* VB2(10-11) (P6/mmm)/CsICl2(01-12) (R-3m) junction, coincidence cell 2: ML-r²SCAN+rVV10 (remark: this method failed a lab check) ideal work of separation 0.86 J m⁻²
* Pd2B(010) (Pnnm)/AlB2(10-11) (P6/mmm) junction: ML-r²SCAN+rVV10 (remark: this method failed a lab check) ideal work of separation 2.50 J m⁻²
* SrF2(111) (Fm-3m)/InGaAs2(100) (P-4m2) [zincblende (110)] junction: ML-r²SCAN+rVV10 (remark: this method failed a lab check) ideal work of separation 0.52 J m⁻²
* P42/mnm Bi2MgO6(110) on Pnma Ir2Si(010): ML-r²SCAN+rVV10 (remark: this method failed a lab check) ideal work of separation 3.78 J m⁻²
* P-4m2 InGaAs2(100) [zincblende (110)] on F-43m Li2AgSb(100): ML-r²SCAN+rVV10 (remark: this method failed a lab check) ideal work of separation 0.84 J m⁻²
* BaF2(110) (Fm-3m)/Li2AgSb(100) (F-43m) junction, coincidence cell 3: ML-r²SCAN+rVV10 (remark: this method failed a lab check) ideal work of separation 0.72 J m⁻²
* SrGa4(112) (I4/mmm)/LaZn(111) (Pm-3m) junction: ML-r²SCAN+rVV10 (remark: this method failed a lab check) ideal work of separation 2.04 J m⁻²
* HfB12(100) (Fm-3m)/Ag2BaS2(10-11) (P-3m1) junction: ML-r²SCAN+rVV10 (remark: this method failed a lab check) ideal work of separation 1.21 J m⁻²
* HgCdO2(010) (C2/m)/Sb2Se3(100) (Pnma) junction: ML-r²SCAN+rVV10 (remark: this method failed a lab check) ideal work of separation 0.47 J m⁻²
* NaBiO3(0001) (R-3)/4H SiC(10-10) junction: ML-r²SCAN+rVV10 (remark: this method failed a lab check) ideal work of separation 3.31 J m⁻²
* MgMoO4(110) (C2/m)/AgGaSe2(110) (I-42d) junction: ML-r²SCAN+rVV10 (remark: this method failed a lab check) ideal work of separation 0.36 J m⁻²
* I41md NbP(001) on P42/mnm MoO2(001): ML-r²SCAN+rVV10 (remark: this method failed a lab check) ideal work of separation 3.66 J m⁻²
* HfN(100) (Fm-3m)/BN(110) (F-43m) junction: ML-r²SCAN+rVV10 (remark: this method failed a lab check) ideal work of separation 1.59 J m⁻²
* Fe2B(001) (I4/mcm)/ZnF2(100) (P42/mnm) junction: ML-r²SCAN+rVV10 (remark: this method failed a lab check) ideal work of separation 1.35 J m⁻²
* P-4m2 CdZnTe2(100) [zincblende (110)] on Cmcm InVO4(001): ML-r²SCAN+rVV10 (remark: this method failed a lab check) ideal work of separation 0.70 J m⁻²
* Y2BiO2(001) (I4/mmm)/CuGaS2(101) (I-42d) junction: ML-r²SCAN+rVV10 (remark: this method failed a lab check) ideal work of separation 2.06 J m⁻²
* FePt(001) (P4/mmm)/CdF2(110) (Fm-3m) junction: ML-r²SCAN+rVV10 (remark: this method failed a lab check) ideal work of separation 1.74 J m⁻²
* Fm-3m CdF2(111) on Fm-3m Mg2Si(111): ML-r²SCAN+rVV10 (remark: this method failed a lab check) ideal work of separation 1.14 J m⁻²
* P42/mbc SeO2(100) on P21/c As2Se3(010): ML-r²SCAN+rVV10 (remark: this method failed a lab check) ideal work of separation 0.20 J m⁻²
* SrO(100) (Fm-3m)/Ge2Sb2Te5(0001) (P-3m1) junction: ML-r²SCAN+rVV10 (remark: this method failed a lab check) ideal work of separation 0.36 J m⁻²
* W(100) (Im-3m)/CsCuO(110) (Cmcm) junction: ML-r²SCAN+rVV10 (remark: this method failed a lab check) ideal work of separation 0.60 J m⁻²
* Fe(100) (Im-3m)/Ta5B6(010) (Cmmm) junction: ML-r²SCAN+rVV10 (remark: this method failed a lab check) ideal work of separation 5.45 J m⁻²
* Ag2GeS3(110) (Cmc21)/Ag3PS4(100) (Pmn21) junction: ML-r²SCAN+rVV10 (remark: this method failed a lab check) ideal work of separation 0.56 J m⁻²
* TiN(100) (Fm-3m)/ZnTe(110) (F-43m) junction: ML-r²SCAN+rVV10 (remark: this method failed a lab check) ideal work of separation 0.51 J m⁻²
* I-42d ZnGeP2(110) on F-43m NbRuSb(110): ML-r²SCAN+rVV10 (remark: this method failed a lab check) ideal work of separation 1.95 J m⁻²
* HoRh(110) (Pm-3m)/HfTe5(010) (Cmcm) junction: ML-r²SCAN+rVV10 (remark: this method failed a lab check) ideal work of separation 1.36 J m⁻²
* ThP(100) (Fm-3m)/BaMoO3(110) (Pm-3m) junction: ML-r²SCAN+rVV10 (remark: this method failed a lab check) ideal work of separation 1.67 J m⁻²
* Cu3Al(100) (Pmmn)/GeTe(11-20) (R3m) junction: ML-r²SCAN+rVV10 (remark: this method failed a lab check) ideal work of separation 1.26 J m⁻²
* Pt2Si3(10-10) (P63/mmc)/BiGaO3(001) (Pcca) junction: ML-r²SCAN+rVV10 (remark: this method failed a lab check) ideal work of separation 1.48 J m⁻²
* CuGaSe2(101) (I-42d)/4H SiC(11-20) junction: ML-r²SCAN+rVV10 (remark: this method failed a lab check) ideal work of separation 1.25 J m⁻²
* Fm-3m K2O(110) on F-43m GaAs(110), fit 4: ML-r²SCAN+rVV10 (remark: this method failed a lab check) ideal work of separation 1.19 J m⁻²
* Hf3AlN(010) (Cmcm)/GaSb(110) (F-43m) junction: ML-r²SCAN+rVV10 (remark: this method failed a lab check) ideal work of separation 2.81 J m⁻²